Machine-learning estimates, not calculations

crystal  theory  remark  work of separation [J/m²]
Co (0001) (P63/mmc) grown on SrSn2As2 (0001) (R-3m)  ML-r2SCAN+rVV10  -  1.45
HfTe2 (0001) (P-3m1) grown on MgSiAs2 (110) (I-42d)  ML-r2SCAN+rVV10  this method failed a lab check: work of separation  0.22
Ca2ZnN2 (001) (I4/mmm) grown on IrP3 (100) (Im-3)  ML-r2SCAN+rVV10  -  1.59
Ce (111) coating on Ti-ended Ti3SiC2 (0001)  ML-r2SCAN+rVV10  this method has passed no lab check, and failed one on pairs that react  2.9
MnPt (101) (P4/mmm) grown on Ga2O3 (100) (C2/m)  ML-r2SCAN+rVV10  this method failed a lab check: work of separation  1.09
TiAl3 (112) (I4/mmm) grown on Nb2C (100) (Pnma)  ML-r2SCAN+rVV10  -  3.32
YbPd (110) (Pm-3m) grown on Sc2Te3 (001) (Fddd)  ML-r2SCAN+rVV10  this method failed a lab check: work of separation  1.23
LuMg (100) (Pm-3m) grown on Si3N4 (10-10) (P31c)  ML-r2SCAN+rVV10  this method failed a lab check: work of separation  3.34